SrY15Ge32 (Cm) / ML-DFT-r2SCAN / shear elastic modulus 43 GPa
La3YMg2Pt2O12 (P21/c) / ML-r²SCAN+rVV10 / shear elastic modulus 75 GPa
Be2Sn2SbP3 (P-1) / ML-r²SCAN+rVV10 / shear elastic modulus 47 GPa
Mg$_{2}$Zr$_{9}$Tl (Aem2) / ML-DFT-r2SCAN / shear elastic modulus 41 GPa